Surrogate-model predictions

TaSb2(20-1)/RbF(100) by ML-predicted r2SCAN+rVV10 (remark: this method failed a lab check: work of separation) => work of separation 0.2 J/m^2
Sb(0001)/Li2CeP2(0001) by ML-predicted r2SCAN+rVV10 (remark: this method failed a lab check: work of separation) => work of separation 0.4 J/m^2
RuB2(100)/Ta2Ni(101) by ML-predicted r2SCAN+rVV10 => work of separation 4.9 J/m^2
Zr3Te(100)/AlAs(100) by ML-predicted r2SCAN+rVV10 (remark: this method failed a lab check: work of separation) => work of separation 2.8 J/m^2
Fm-3m Ir(111) on Fm-3m Au(111) by ML-predicted r2SCAN+rVV10 => work of separation 3.3 J/m^2
Ti(0001) on Ti-ended Ti2GaC(0001) (211 MAX structure) by ML-predicted r2SCAN+rVV10 (remark: this method has passed no lab check, and failed one on pairs that react) => work of separation 4.4 J/m^2
LuPd(100)/Nb3S4(11-20) by ML-predicted r2SCAN+rVV10 => work of separation 2.3 J/m^2
AgCd2GaS4(100)/BeS(110) by ML-predicted r2SCAN+rVV10 => work of separation 0.4 J/m^2
PaAs2(001)/hexagonal CdS(10-10) by ML-predicted r2SCAN+rVV10 (remark: this method failed a lab check: work of separation) => work of separation 0.9 J/m^2
BaTe3(100)/SrF2(110) by ML-predicted r2SCAN+rVV10 => work of separation 0.2 J/m^2
Ba3Nb2O8(0001)/Cu2CdGeS4(110) by ML-predicted r2SCAN+rVV10 => work of separation 0.7 J/m^2
Fm-3m Cu(100) on Fm-3m LaN(100) by ML-predicted r2SCAN+rVV10 (remark: this method failed a lab check: work of separation) => work of separation 1.7 J/m^2
Pt2Si(101)/Mg(0001) by ML-predicted r2SCAN+rVV10 => work of separation 2.5 J/m^2
Mg2Sn(110)/BAs(110) by ML-predicted r2SCAN+rVV10 => work of separation 1.2 J/m^2
C2/m Hf2Te(001) on R-3m Bi(01-15) by ML-predicted r2SCAN+rVV10 => work of separation 1 J/m^2
interface between Pt(111) and Sr-ended SrZrO3(010) (orthorhombic perovskite type) by ML-predicted r2SCAN+rVV10 (remark: this method failed a lab check: a work of adhesion's change between two substrates) => work of separation 1.2 J/m^2